Estimates for ideal, clean interfaces

With estimated r²SCAN+rVV10, we obtain for P63/m PrBr3(10-11) on F-43m CdS(100) a work of separation of 0.5 J/m².
Calculations on the thorium(100)/hexagonal cadmium sulfide (10-10) interface with estimated r²SCAN+rVV10 (remark: this method failed a lab check: work of separation) yield a work of separation of 1.6 J/m².
Calculations on the molybdenum(110)/molybdenum disilicide (110) interface with estimated r²SCAN+rVV10 (remark: this method has passed no lab check, and failed one on pairs that react) yield a work of separation of 4.7 J/m².
Calculations on the magnesium tungstate (010)/rubidium oxide (100) interface with estimated r²SCAN+rVV10 yield a work of separation of 0.4 J/m².